Estimates for ideal, clean interfaces

At the estimated r²SCAN+rVV10 level, a bcc W(110)/ZnPtF6(01-12) stack (remark: this method failed a lab check: work of separation) shows an ideal work of separation of 1.68 J m-2.

According to estimated r²SCAN+rVV10, a PtGe2(010)/MgSe2(100) stack (remark: this method failed a lab check: work of separation) has an ideal work of separation of 0.74 J m-2.

At the estimated r²SCAN+rVV10 level, I4/mmm Gd2BiO2(101) on Pm-3m TbMg(110) shows an ideal work of separation of 1.34 J m-2.

At the estimated r²SCAN+rVV10 level, a Ge(110)/Sr3As4(110) stack shows an ideal work of separation of 1.06 J m-2.

At the estimated r²SCAN+rVV10 level, WB(112) (α-MoB type) with a Sb(0001) overlayer (remark: this method has passed no lab check, and failed one on pairs that react) shows an ideal work of separation of 1.22 J m-2.

At the estimated r²SCAN+rVV10 level, a Hf(0001)/TlInTe2(100) stack (remark: this method failed a lab check: work of separation) shows an ideal work of separation of 1.8 J m-2.

According to estimated r²SCAN+rVV10, a PtCoO2(11-20)/Sn(101) stack has an ideal work of separation of 2.13 J m-2.

According to estimated r²SCAN+rVV10, P21/m MoTe2(001) on Pm-3m RuAl(100) has an ideal work of separation of 2.25 J m-2.